# Predictions of a model fitted to DFT (not simulated directly)

| crystal | symmetry | functional | ρ(300 K) [μΩ cm] |
|---|---|---|---|
| platinum iron germanide (PtFeGe) | P-62m, #189 | ML-r2SCAN | 64 |
| Na₂ZnSn intermetallic | Fm-3, #202 | ML-PBEsol with spin–orbit coupling | 69 |